compound & symmetry & case & theory & remark & result \\
\hline
CoRu2 & Cmcm & neutral Co vacancy, Co-rich & ML-r2SCAN & - & defect formation energy 1.98 eV \\
AlxGa1−xSb (x = 0.4375)/AlxGa1−xSb (x = 0.625) heterojunction, pseudomorphic on In0.125Ga0.875Sb(110) & - & - & ML-HSE06 + SOC & this method failed a lab check & hole barrier from Al0.4375Ga0.5625Sb into Al0.625Ga0.375Sb 0.09 eV \\
W(110) on Ta2C(0001) (anti-CdI2 structure) & - & - & ML-r²SCAN+rVV10 & this method failed a lab check & ideal work of separation 6.18 J/m^2 \\
In0.3125Ga0.6875As0.75Sb0.25/In0.25Ga0.75As0.25Sb0.75 on GaSb(001) & - & - & ML-HSE06 + SOC & this method failed a lab check & electron barrier from In0.3125Ga0.6875As0.75Sb0.25 into In0.25Ga0.75As0.25Sb0.75 0.36 eV \\
MnHCO2 & Pnna & Sb on Mn's site & ML-HSE06 & further charges may be stable & acceptor level (0/-) above E_v 2.82 eV \\
CsNaS3Ti & C2/c, no. 15 & - & ML-r²SCAN and r²SCAN+rVV10 & - & high-frequency relative permittivity 4.72 \\
AlBi8Cd12Ir3 & Immm, no. 71 & - & ML-r2SCAN & - & bulk resistivity at room temperature 98 micro-ohm cm \\
Ga4Ni16OsPt19 & I-4, no. 82 & (102)-oriented surface & ML-RPBE & - & energy of hydrogen adsorption with the revised Perdew–Burke–Ernzerhof (RPBE) functional -0.50 eV \\